Machine-learning estimates for possibly hypothetical materials.

1. AgCrP2S6 (P21/c): ML-r2SCAN+rVV10 effective hole mass 2.42 m_e
2. CuMgCrTe3 (P3m1): ML-r2SCAN+rVV10 predicted band gap 0.00 eV
3. Al2In2Pd4S7O7 (P1): ML-hybrid DFT (HSE06) electronic contribution to the dielectric constant 7.28
4. Sc3In20SnBi4 (Cmcm): ML-DFT (r2SCAN) predicted band gap 0.00 eV
5. PrPtZr (30-32) (P-62m): ML-DFT (r2SCAN) E_vac − EF 3.17 eV
6. Hf5MnIr6 (Immm): ML-DFT (r2SCAN) intraband plasma frequency 3.66 eV
7. RbC3O3 (C2/m): ML-DFT (r2SCAN) G-modulus 9.5 GPa
8. Nd2FeAlO6 (10-14) (R-3), from the bulk band edges: ML-hybrid DFT (HSE06) (remark: 4f levels left out) ionisation energy 7.21 eV
9. NiB2Ru2Rh9C4 (P1): ML-DFT (r2SCAN) predicted band gap 0.00 eV
10. InAs0.625P0.375/In0.25Al0.1875Ga0.5625As0.125Sb0.875 on InP(001): ML-HSE06 + spin-orbit coupling (remark: this method failed a lab check) valence band offset (InAs0.625P0.375 relative to In0.25Al0.1875Ga0.5625As0.125Sb0.875) -0.83 eV
11. 1L-MoS2 in contact with Ru(0001): ML-r2SCAN+rVV10 with HSE06 band edges (remark: this method failed a lab check) Schottky barrier Φn 0.74 eV
12. Ga2OF4 (R-3m), (01-18) surface: ML-r2SCAN+rVV10 ionisation energy 9.05 eV